Output of a DFT surrogate for possibly hypothetical materials

ML-HSE06 run on C15H11Cl2N3Mg (C2/c) finished: predicted band gap = 3.5 eV
ML-HSE06 run on C10H10FO5P (P-1, no. 2) finished: predicted band gap = 4.3 eV
ML-HSE06 run on strontium nickel niobate (R3, no. 146) finished: predicted band gap = 4.3 eV
ML-HSE06 run on CrGeSe4 (C2/m, no. 12) finished: predicted band gap = 0.0 eV
ML-DD-RSH-CAM with spin-orbit coupling run on Mg2Si4GeAs7P (Immm, no. 71) finished: predicted band gap = 1.1 eV
ML-HSE06 run on AcBeH5 (R-3c) finished: predicted band gap = 3.1 eV
ML-PBE0 run on ordered Cs0.5Rb0.5At (P3_121, no. 152) finished: predicted band gap = 4.3 eV
ML-HSE06 run on CdZnSeS (P3m1) finished: predicted band gap = 2.0 eV
ML-HSEsol run on AsF3 (Pnma) finished: predicted band gap = 7.0 eV
ML-HSE06 run on CeMgScN3 (Imm2, no. 44) finished: predicted band gap = 1.9 eV
ML-DD-r2SCANH run on lithium zinc phosphide (F-43m, no. 216) finished: predicted band gap = 2.1 eV
ML-HSE06 run on Sr2SmTcO6 (P2_1/c, no. 14) (remark: 4f levels left out) finished: predicted band gap = 1.3 eV
ML-HSE06 run on Ge3AsS8F48 (P-1) finished: predicted band gap = 1.7 eV
ML-DD-r2SCANH with spin-orbit coupling run on Ba2Ac2S5 (Cmce, no. 64) finished: predicted band gap = 3.3 eV
ML-HSE06 run on SrCuAs2O7 (P2_1, no. 4) finished: predicted band gap = 4.2 eV
ML-HSE06 run on Ag5Si (Pbam, no. 55) finished: predicted band gap = 0.0 eV